Output of a DFT surrogate for materials that may not exist (not calculations)

ML-r2SCAN meta-GGA run on Hf12FeNiP4 (P-62m) finished: bulk modulus K = 151 GPa
ML-r2SCAN meta-GGA run on orthorhombic AlBCMg₂Zn (Cmm2) finished: bulk modulus K = 100 GPa
ML-r2SCAN meta-GGA run on tetragonal Ga-Nb-Co compound Ga₂NbCo (P4/mmm) finished: bulk modulus K = 162 GPa
ML-r2SCAN+rVV10 run on K2InS4Cl (C2/m) finished: bulk modulus K = 26.2 GPa